Estimates, from a fitted model

For each compound: ML-estimated band gap energy [eV]; ML-estimated coefficient of thermal conductivity [W/(cm K)]; ML-estimated dielectric constant; ML-estimated melting point T_m [K]; ML-estimated volume per atom V₀ [Å³]
AgAsMgS$_3$ (#14) 2.15 0.0067 13.3 921 20.8
GeB$_3$ 1.98 0.351 12.2 1593 10.70
Y$_{0.45}$Al$_{0.55}$N 3.88 0.062 17.5 2152 12.68
Ge$_{0.01}$Te$_{0.02}$Pb$_{0.98}$Se$_{0.99}$ 0.21 0.0144 277 1301 28.8
Mg$_2$SnS$_{3.92}$O$_{0.08}$ 2.66 0.0163 10.1 1337 21.5
KPbBr$_{0.24}$F$_{2.76}$ 4.36 0.0063 18.7 860 19.38
Ga$_5$Ho$_3$S$_{12}$ 2.69 0.0199 12.3 1359 21.6
Ga$_4$CdSb$_4$S 0.82 0.0389 15.0 1024 27.6
YbZr$_{0.01}$TaTi$_{0.99}$O$_6$ 3.88 0.0313 27.2 2238 11.78
Cs4BiAs3Ga7 0.55 0.0081 17.1 844 31.2
PdAg$_8$Se$_6$ 0.56 0.00268 18.3 972 21.2
Ca2NdNbO6 3.94 0.0194 28.5 2417 13.54
KNd2Te5Ag3 1.22 0.0061 16.1 1237 30.5
FeNaRb$_2$Cl$_6$ 2.20 0.0120 7.5 780 26.3
Cu$_2$O$_{0.87}$S$_{0.13}$ 2.28 0.0298 7.9 1435 13.25
Na$_4$ZnSi$_2$S$_6$ 3.56 0.0106 8.6 1036 21.8